# Properties predicted by machine learning

Calculations on monoclinic Rb2CeTe2Se4 [C2/m] with ML-r2SCAN+rVV10 yield a mean electron mass of 27 m_e.

With ML-r2SCAN+U, we obtain for orthorhombic CuAu2InO6 [Cmce] a mean electron mass of 2.4 m_e.